Estimated by a model fitted to DFT

Calculations on an Ag(001)/MgCO₃(10−14) stack with estimated r2SCAN+rVV10 (remark: this method failed a lab check: a work of adhesion's change between two substrates) yield a separation work of 0.47 J/m^2. With estimated r2SCAN+rVV10, we obtain for the PtIn₂(110)/FePt(001) interface an ideal work of separation (W_sep) of 2.97 J/m^2. With estimated r2SCAN+rVV10, we obtain for Pm-3n Mo3Ga(111) on Fm-3m Li2Te(111) (remark: this method failed a lab check: work of separation) an ideal work of separation (W_sep) of 1.38 J/m^2. Calculations on the Cu₃Al(001)/La₂O₂S(0001) interface with estimated r2SCAN+rVV10 (remark: this method failed a lab check: work of separation) yield an ideal work of separation (W_sep) of 0.94 J/m^2.